Rough figures, taken from calculations and perturbed at random

With approximate HSE06, we obtain for As on the Ga sublattice and a single C atom replacing As on neighbouring sites in zinc-blende GaAs a fixed-charge binding energy for As_Ga(+1) + C_As(-1) → As_Ga–C_As(0) of -0.16 eV.

With approximate HSE06, we obtain for Sc on Hf's site next to Ti on Hf's site in Hf0.5Zr0.5O2 in hafnia's polar orthorhombic form, with Hf and Zr in alternate (001) planes (remark: the host may rearrange around Sc_Hf–Ti_Hf(+2); the host may rearrange around Sc_Hf(+1)) a stabilization energy of the pair in Sc_Hf(+1) + Ti_Hf(+1) → Sc_Hf–Ti_Hf(+2) of -0.56 eV.

Calculations on the Cl_Te-V_Te complex in cubic ZnTe with approximate HSE06 (remark: the host may rearrange around Cl_Te–v_Te(+1); v_Te can rearrange into a lower defect) yield a binding energy for Cl_Te(+1) + v_Te(0) → Cl_Te–v_Te(+1) of 0.18 eV.

Calculations on the 1NN complex of a single Ti atom replacing Hf with F at a site normally held by O in monoclinic HfO2 with approximate HSE06 yield a binding energy evaluated at the host's own trapped hole's level of -0.01 eV.

With approximate HSE06, we obtain for substitutional Al on the C site paired with one Al atom in place of a host C atom at nearest-neighbour distance in diamond (C) a binding energy of the complex formed via Al_C(-1) + Al_C(-1) → Al_C–Al_C(-2) of -3.38 eV.

Calculations on Mg on In's site next to N on P's site in ZB InP with approximate HSE06 yield a binding energy (positive if they attract) (Fermi level at mid-gap) of -0.15 eV.

Calculations on the Mo_In-V_In complex in bixbyite In2O3 with approximate HSE06 yield a binding energy (positive if they attract) (Mo_In(+1) + v_In(-1) → Mo_In–v_In(0)) of 3.76 eV.

Calculations on the F_O-V_Si complex in α-quartz SiO2 (P3221) with approximate HSE06 (remark: the host may rearrange around v_Si(-2)) yield an energy released by the reaction F_O(+1) + v_Si(-2) → F_O–v_Si(-1) of 5.36 eV.

Calculations on Ta on Zr's site next to a vacancy of Zr in m-ZrO2 with approximate HSE06 (remark: v_Zr can rearrange into a lower defect) yield a binding energy (attraction positive) for Ta_Zr(+1) + v_Zr(-4) → Ta_Zr–v_Zr(-3) of 1.46 eV.

With approximate HSE06, we obtain for the Hf_Al-Zr_Al complex in α-Al2O3 a complex binding energy for total charge -1 of 2.03 eV.

With approximate HSE06, we obtain for a Ge_Al substitution next to a N interstitial in wurtzite AlN a binding energy (positive if they attract) (Ge_Al(+1) + N_i(0) → Ge_Al–N_i(+1)) of -0.14 eV.

With approximate HSE06, we obtain for an extra F atom between lattice sites as a nearest neighbour of the Ge vacancy in germanium a complex binding energy, v_Ge(-2) + F_i(-1) → v_Ge–F_i(-3) of 1.34 eV.